Learned estimates of DFT results for known or invented materials (not simulated directly):

ML-r2SCAN and HSE06 predicts that La2O6SbTl [R3m] has an ε(0) of 20.1.
ML-r2SCAN and r2SCAN+rVV10 gives Br12LiRb2TlZr2 [P-31c] an ε(0) of 7.6.
ML-DFT (r2SCAN) gives C8H12O6P2 [P21/c] an ε(0) of 3.71.
ML-DFT (r2SCAN) gives CdO5Si2 [Cmce] an ε(0) of 8.1.
ML-r2SCAN and r2SCAN+rVV10 gives RbS4SiSm [P2_12_12_1] an ε(0) of 9.2.
ML-DFT (r2SCAN) gives AsBaF6MgTa [P-1] an ε(0) of 11.4.
ML-DFT (r2SCAN) predicts that Ba7O21Ta4Ti2 [R-3m] has an ε(0) of 43.6.
ML-r2SCAN+U gives FrSrCoF6 [F-43m] an ε(0) of 8.8.
ML-r2SCAN+U and HSE06 predicts that FeMo2O8Rb [P-3] has an ε(0) of 8.6.
ML-r2SCAN and r2SCAN+rVV10 predicts that HgSe8SrY4 [I4/m] has an ε(0) of 19.8.
ML-r2SCAN+U and HSE06 gives CrN6O24V3 [R3] an ε(0) of 11.4.
ML-DFT (r2SCAN) predicts that MoO5Sr2 [I4mm] has an ε(0) of 10.0.
ML-DFT (r2SCAN) gives Bi3LaMoO11Sb [C2/c] an ε(0) of 43.3.
ML-r2SCAN+U and HSE06 predicts that LiMn3C2O9 [I-42m] has an ε(0) of 11.5.
ML-r2SCAN and HSE06 predicts that Y4GaN5 [P2/m] has an ε(0) of 41.6.
ML-hybrid DFT (HSE06) gives HfNdO6Ta [P2_12_12_1] an ε(0) of 23.5.